| crystal | symmetry | functional | elastic shear modulus [GPa] |
|---|---|---|---|
| HfTa3Ge4V3Te | P4mm | ML-r2SCAN | 59 |
| Li2LaInSe4 | I-42m | ML-r²SCAN+rVV10 | 21.6 |
| Ba4CaNb3O12 | Im-3m | ML-r2SCAN | 83 |
| Ba3Sr2Ca4Sn6O21 | P312 | ML-r2SCAN | 67 |
| CaHfZn | Cmcm | ML-r2SCAN | 29.2 |
| Li2Mg2Al | C2 | ML-r2SCAN | 25.6 |
| Ta8Re | I4/mmm | ML-r2SCAN | 69 |
| Sc2InZr | P63/mmc | ML-r²SCAN+rVV10 | 44.0 |
| LaBi3Ge3Se3S9 | Cc | ML-r2SCAN | 15.5 |
| Ca2GeSi | P2_12_12 | ML-r2SCAN | 37.4 |
| KTl3Co7As6O24 | R-3m | ML-r²SCAN+U | 34.8 |
| Zr4ScGe2As6W3 | C2 | ML-r2SCAN | 83 |
| Nb2O2(Te2O5)(TeO3)2 | Pc | ML-r2SCAN | 31.9 |
| Ca2BeH2F4 | I-42m | ML-r2SCAN | 36.0 |
| Ca2As3Ga | Cm | ML-r2SCAN | 28.2 |
| K2WO4 | C2/m | ML-r²SCAN+U | 11.8 |